Surrogate-model predictions

[ML-estimated HSE06] wurtzite AlN (P63mc), Y on Al's site next to interstitial Ni: binding energy (Y_Al⁰ + Niᵢ²⁺ → (Y_Al–Niᵢ)²⁺, positive = bound) = 0.33 eV
[estimated HSE06] bixbyite indium sesquioxide, complex of a C substitutional on O and Cr in an interstitial position: binding energy (C_O⁴⁺ + Crᵢ⁺ → (C_O–Crᵢ)⁵⁺, positive = bound) = -0.85 eV
[ML-HSE06] zinc-blende indium(III) phosphide (F4̄3m), complex of a K substitutional on In and K in an interstitial position: binding energy (neutral pair from neutral constituents, positive = bound) = 1.56 eV
[ML-predicted HSE06] monoclinic zirconium oxide (P2₁/c), complex of an In substitutional on Zr and a S substitutional on O (remark: shallow levels aren't counted): (7+/5+) charge transition level above the VBM = 0.24 eV
[ML-estimated HSE06] A-lanthanum(III) oxide, complex of a P substitutional on O and Be in an interstitial position: binding energy (neutral pair from neutral constituents, positive = bound) = 1.13 eV
[estimated HSE06] rhombohedral perovskite lanthanum aluminum oxide, complex of a F substitutional on O and a Na substitutional on Al: binding energy (F_O⁺ + Na_Al⁰ → (F_O–Na_Al)⁺, positive = bound) = 0.7 eV
[ML-estimated HSE06] 4H-carborundum, complex of an Al substitutional on C and an O substitutional on C: binding energy (Al_C⁻ + O_C⁺ → (Al_C–O_C)⁰, positive = bound) = 1.26 eV
[ML-HSE06] hexagonal germanium oxide, complex of an Al substitutional on Ge and a P substitutional on O: binding energy (Al_Ge⁰ + P_O⁺ → (Al_Ge–P_O)⁺, positive = bound) = 2.21 eV
[estimated HSE06] diamond-cubic germanium, complex of a substitutional Al atom and Cu in an interstitial position: binding energy (E_F at midgap, positive = bound) = 0.42 eV
[ML-predicted HSE06] α-quartz silicon dioxide, complex of a Sb substitutional on Si and the O vacancy: binding energy (Sb_Si⁺ + V_O⁰ → (Sb_Si–V_O)⁺, positive = bound) = 2.46 eV
[ML-predicted HSE06] magnesia (MgO) (Fm3̄m), complex of a N substitutional on O and a Te substitutional on O (remark: shallow levels aren't counted): (0/-) charge transition level above the VBM = 2.93 eV
[surrogate HSE06] polar orthorhombic hafnium dioxide (Pca2₁), complex of a B substitutional on Hf and a Te substitutional on O (remark: shallow levels aren't counted): (+/-) charge transition level above the VBM = 2.42 eV
[ML-predicted HSE06] α-aluminium oxide (R3̄c), complex of a Br substitutional on O and a Mg substitutional on Al: binding energy (Br_O⁻ + Mg_Al⁻ → (Br_O–Mg_Al)²⁻, positive = bound) = -0.12 eV
[ML-HSE06] rutile TiO2 (P42/mnm), F on O's site next to Mg on Ti's site (remark: shallow levels aren't counted): (-/2-) charge transition level above the VBM = 3.19 eV
[ML-estimated HSE06] β-Si3N4 (P63/m), Mn on Si's site next to interstitial H (remark: shallow levels aren't counted): (+/0) charge transition level above the VBM = 1.04 eV
[ML-r²SCAN] ordered zinc-blende Si₀.₅Ge₀.₅, interstitial La (Laᵢ) diffusion, 3+ charge state: migration barrier = 1.51 eV
[estimated HSE06] diamond cubic elemental silicon (Fd3̄m), complex of a substitutional S atom and vanadium in an interstitial position (remark: shallow levels aren't counted): (+/0) charge transition level above the VBM = 0.92 eV
[surrogate HSE06] beta-Ga2O3 (C2/m), B on Ga's site next to Si on Ga's site (remark: shallow levels aren't counted): (2+/+) charge transition level above the VBM = 0.38 eV
[ML-estimated HSE06] cubic scandium(III) oxide, complex of an Ag substitutional on Sc and a Sn substitutional on Sc: binding energy (Ag_Sc²⁻ + Sn_Sc⁺ → (Ag_Sc–Sn_Sc)⁻, positive = bound) = 0.63 eV
[ML-predicted HSE06] zinc-blende GaSb (F-43m), Se on Sb's site next to interstitial N: binding energy (neutral pair from neutral constituents, positive = bound) = 1.47 eV
[estimated HSE06] disilicon dinitride oxide (Si₂N₂O) (Cmc2₁), complex of a Zr substitutional on Si and the O vacancy: binding energy (E_F at the CBM, positive = bound) = 0.74 eV
[surrogate HSE06] carbon (C) (Fd3̄m), complex of a substitutional Mg atom and Cu in an interstitial position: binding energy (E_F at the VBM, positive = bound) = 1.48 eV
[ML-estimated HSE06] indium gallium zinc oxide (InGaZnO₄) (P2/m), complex of a Mn substitutional on Ga and vanadium in an interstitial position, an ordered alloy: binding energy (Mn_Ga⁰ + vanadiumᵢ⁺ → (Mn_Ga–vanadiumᵢ)⁺, positive = bound) = 0.51 eV
[ML-HSE06] rutile stannic oxide, complex of a Ge substitutional on Sn and a Sb substitutional on Sn: binding energy (Ge_Sn⁰ + Sb_Sn⁺ → (Ge_Sn–Sb_Sn)⁺, positive = bound) = 0.02 eV
[estimated HSE06] α-gallium(III) nitride, complex of a Fe substitutional on Ga and interstitial Ga: binding energy (Fe_Ga⁰ + Gaᵢ²⁺ → (Fe_Ga–Gaᵢ)²⁺, positive = bound) = 2.41 eV
[ML-predicted HSE06] zinc-blende cadmium(II) telluride (F4̄3m), complex of a P substitutional on Te and a Si substitutional on Cd: binding energy (E_F at midgap, positive = bound) = 0.88 eV
[ML-predicted HSE06] wurtzite zinc(II) oxide (P6₃mc), complex of a Be substitutional on Zn and a Ti substitutional on Zn: binding energy (Be_Zn⁰ + Ti_Zn²⁺ → (Be_Zn–Ti_Zn)²⁺, positive = bound) = 0.13 eV
[ML-predicted HSE06] calcium difluoride (CaF₂) (Fm3̄m), complex of a Ga substitutional on F and an In substitutional on Ca: binding energy (neutral pair from neutral constituents, positive = bound) = 4.26 eV
[ML-estimated HSE06] YOF (R-3m), Ru migration by the interstitial mechanism, rhombohedral, charge 0: migration barrier = 1.6 eV
[estimated HSE06] zinc-blende AlAs (F-43m), Ge on Al's site next to interstitial F: binding energy (neutral pair from neutral constituents, positive = bound) = 2.3 eV
[estimated HSE06] bromellite (beryllia), complex of a C substitutional on Be and Li in an interstitial position: binding energy (C_Be²⁻ + Liᵢ⁺ → (C_Be–Liᵢ)⁻, positive = bound) = 3.32 eV
[ML-estimated r²SCAN] zinc-blende boron monoarsenide, diffusion of the Ba_B-V_B complex, 2+ charge state: migration barrier = 3.94 eV